ML estimates for materials that may not exist

Calculations on Hf₂Ta₆VOs (Fm-3m) with ML-r2SCAN yield a modulus of rigidity of 71 GPa. Calculations on TlTaPS₅ (C2/m) with ML-r2SCAN yield an enthalpy of formation of -0.72 eV/atom. Calculations on O vacancy in CaZnSiO4 (Pnma) with ML-r2SCAN with HSE06 band edges (remark: further charges may be stable) yield a (1-/0) thermodynamic transition level above the valence band edge of 5.32 eV. With ML-r2SCAN, we obtain for a-La₀.₉Si₀.₁Ox (remark: a learned potential made the glass) a dielectric constant κ (static) of 24.9.